In what follows, the ML-estimated second-order elastic constant C12 of K2RuBr6 is taken as 16.9 GPa.
The ML-estimated elastic constant C12 associated with V0.72Cr0.28 is 120 GPa.